formula & space group & case & functional & remark & result \\
\hline
TiN(001) on TiSi-ended Ti5Si3(10−11) (Mn5Si3 structure) & - & - & ML-r2SCAN+rVV10 & this method failed a lab check & ideal work of separation (W_sep) 2.0 J/m2 \\
single-layer BiOBr in contact with As(0001) & - & - & ML-r2SCAN+rVV10 with HSE06 band edges & this method failed a lab check & electron Schottky barrier -0.1 eV \\
Te19.3Hf14O66.7 glass & - & - & ML-r2SCAN with HSE06's shift & a learned potential made the glass; this method failed a lab check & predicted Tauc gap 3.8 eV \\
amorphous Ge17P6Se53Te24 & - & - & ML-r2SCAN+rVV10 & a learned potential made the glass & Young's modulus E 15 GPa \\
Mn2Pd5As & Pbam & neutral arsenic vacancy, As-rich growth conditions & ML-DFT-r2SCAN & - & formation energy E_f 1.8 eV \\
Zr17.2Si7.7Y6.3B3.9O65 glass & - & - & ML-r2SCAN+rVV10 & a learned potential made the glass & Young's modulus E 108 GPa \\
Mg3ZnSe4 & P-43m & - & ML-DD-RSH-CAM with spin-orbit coupling & - & predicted Eg 4.0 eV \\
Tb3Au3Sb4 & I-43d & - & ML-DFT-r2SCAN & - & hole mass 1.2 m₀ \\
Sr2AgZnF8 & P-1 & - & ML-DFT-r2SCAN & - & incompressibility 59 GPa \\
V2FeGe & P4_2/mmc & (001)-oriented surface & ML-DFT-r2SCAN & - & workfunction 4.2 eV \\
amorphous La54Si22Y12Sb12 oxide & - & - & ML-r2SCAN+rVV10 & a learned potential made the glass & formation energy -3.4 eV per atom \\
InYS3 & P-31m & - & ML-r2SCAN+rVV10 & - & hole mass 1.1 m₀ \\
Ta20.4Ti6Si3.6O70.1 glass & - & - & ML-r2SCAN+rVV10 & a learned potential made the glass & Young's modulus E 91 GPa \\
CuHg2AlTe4 & I-42m & neutral Te vacancy, Te-rich & ML-DFT-r2SCAN & - & formation energy E_f 1.8 eV \\
NiAs3P2Au2 & P6_3/mmc & (10-13)-oriented surface & ML-DFT-r2SCAN & - & specific surface energy 0.5 J/m2 \\
Y5Fe2Bi & I4/mcm & (111)-oriented surface & ML-DFT-r2SCAN & - & specific surface energy 1.0 J/m2 \\